Predictions of a model fitted to DFT for possibly hypothetical materials.

ML-r2SCAN+rVV10 gives glassy silicon boron zirconium oxide (Si0.59B0.29Zr0.12O1.855) (remark: a learned potential made the glass) a mass density ρ_m of 2.46 g/cc.